At the ML-r2SCAN level, a film of Ir3Be on ZrO2 (remark: a learned potential made the glass) shows an unrelaxed W_sep of 2.69 J m-2.

According to ML-r2SCAN, a film of PtSi3 on SiO2 (remark: a learned potential made the glass) has an unrelaxed W_sep of 0.87 J m-2.

According to ML-r2SCAN, NbV on amorphous HfO2 (remark: a learned potential made the glass) has an unrelaxed W_sep of 3.33 J m-2.

According to ML-r2SCAN, crystalline Ti3CoN4 on amorphous HfO2 with 2 O/nm² between them (remark: a learned potential made the glass) has an unrelaxed W_sep of 3.33 J m-2.